Within ML-r2SCAN meta-GGA, La and Sr on each other's sites in SrLa6Ir in C2/c (charge: 0) is found to have an energy required to interchange two atoms on nearby lattice sites of 0.00 eV.
Within ML-r2SCAN meta-GGA, BaSb2O4 in P42/mbc is found to have a hole eff. mass of 2.15 m0.
The (001) surface plane of Zr2ReCN in P4/nmm was studied in ML-r2SCAN meta-GGA, where its work function equals 2.33 eV.
Na2Li4CaTc2N6 in Pnma was studied in ML-r2SCAN, quasi-harmonic to first order, where its αV/3 at 300 K (r2SCAN) equals 18.0 ppm/K.
Within ML-r2SCAN+rVV10 with HSE06 band edges, the AlWO4 (20-1) (C2/m)/SrTiO3 (110) (Pm-3m) interface is found to have an Ev(film) - Ev(substrate) of 0.41 eV.
Within ML-r2SCAN+rVV10 with HSE06 band edges, the ZrS2 (0001) (P-3m1)/MgF2 (101) (P42/mnm) interface, coincidence cell 2 is found to have an Ev(film) - Ev(substrate) of 3.66 eV.
Ba3PdAu in C2/m was studied in ML-r2SCAN meta-GGA, where its predicted band gap equals 0.00 eV.
1L MoSi2N4 contacted by Tl (0001) was studied in ML-r2SCAN+rVV10, where its unrelaxed separation energy per unit area equals 0.33 J/m2.
Hf (0001) on calcite-type MgCO3 (10−14) was studied in ML-r2SCAN+rVV10 (remark: this method failed a lab check), where its reversible work per unit area to separate the interface into two free surfaces equals 1.15 J/m2.
Within ML-r2SCAN+rVV10, glassy HfO2-SiO2-Al2O3 (26.7 mol% SiO2 and 7 mol% Al2O3, balance HfO2) (remark: a learned potential made the glass) is found to have a density of 6.93 g/cm³.
The (11-1) surface plane of HfInGa2Ni2Hg2 in P2/m was studied in ML-r2SCAN meta-GGA, where its work function equals 4.31 eV.
Within ML-r2SCAN+rVV10 with HSE06 band edges, the LiF (100) (Fm-3m)/PbZrO3 (100) (Pbam) interface, coincidence cell 2 is found to have an Ev(film) - Ev(substrate) of -4.30 eV.
2L-SbOsSe4 was studied in ML-r2SCAN+rVV10 (remark: this method failed a lab check), where its energy per unit area required to separate the layers equals 0.373 J/m2.
glassy C89H4Zr4N3 (2.751 g/cc) was studied in ML-r2SCAN+rVV10 (remark: a learned potential made the glass), where its per-atom formation energy equals 0.50 eV/atom.
Within ML-r2SCAN+rVV10, the (201) surface plane of LiSrBi in Pnma is found to have a surface energy γ of 0.73 J/m2.
1L MoTe2 contacted by HfSiS was studied in ML-r2SCAN+rVV10 with HSE06 band edges (remark: this method failed a lab check), where its φBn equals 1.00 eV.
Eu2Cr2O7 in C2/m was studied in ML-r2SCAN+U, where its predicted band gap equals 0.00 eV.
Within ML-r2SCAN meta-GGA, a single C ↔ N site swap in C14H12BrNO4 in C2 (charge: 0) is found to have an energy required to interchange two atoms on nearby lattice sites of 0.93 eV.
Within ML-HSE06 + SOC, the interface of GaP with In0.0625Al0.3125Ga0.625As, strained to AlP (110) (remark: this method failed a lab check) is found to have an Ec(second layer) - Ec(first layer) of -0.27 eV.
Ag6NbVO8 in P-4m2 was studied in ML-r2SCAN+rVV10, where its electron effective mass equals 0.82 m0.
melt-quenched amorphous Fe48Co24P17B11 was studied in ML-r2SCAN meta-GGA (remark: a learned potential made the glass), where its per-atom formation energy equals -0.10 eV/atom.
Fm-3m YP(100) on P-4m2 InGaP2(100) [zincblende (110)] was studied in ML-r2SCAN+rVV10 (remark: this method failed a lab check), where its work per unit area to separate the interface into two free surfaces equals 0.78 J/m2.
Nb (110) on fluorite-type PbF2 (110) was studied in ML-r2SCAN+rVV10 (remark: this method failed a lab check), where its reversible work per unit area to separate the interface into two free surfaces equals 1.54 J/m2.
The (110) surface plane of ZrCr2O8 in C2/m (from the bulk band edges) was studied in ML-HSE06 hybrid DFT, where its ionization potential (IP) equals 10.00 eV.
the Ga2AsP (100) (P-4m2) [zincblende (110)]/GdScO3 (001) (Pnma) interface was studied in ML-r2SCAN+rVV10 with HSE06 band edges (remark: 4f levels left out), where its Ev(film) - Ev(substrate) equals 2.66 eV.
the Cu2ZnGeS4 (001) (I-42m)/CdTe (110) (F-43m) interface was studied in ML-r2SCAN+rVV10 with HSE06 band edges, where its Ev(film) - Ev(substrate) equals 0.44 eV.
glassy Se58Ga20Si15Ge7 was studied in ML-r2SCAN+D3 (remark: a learned potential made the glass), where its ΔE_form equals -0.43 eV/atom.
melt-quenched amorphous W58Cu42 was studied in ML-r2SCAN meta-GGA (remark: a learned potential made the glass; the modulus is about 15% above a fully relaxed glass's), where its Young's modulus equals 167 GPa.
amorphous Sr53La26Ti12Si9 oxide was studied in ML-r2SCAN meta-GGA (remark: a learned potential made the glass), where its ΔE_form equals -3.21 eV/atom.
Within ML-r2SCAN meta-GGA, K4Tl3Ga3S8 in P-3m1 is found to have a high-frequency relative permittivity of 4.93.
A nickel substitutional on boron in Pb2B2O5 in P1 was studied in ML-HSE06 hybrid DFT (remark: further charges may be stable), where its donor level (0/+) above Ev equals 0.26 eV.
Within ML-r2SCAN+rVV10, the (10-1) surface plane of zirconium titanate in P21 is found to have a surface energy γ of 1.55 J/m2.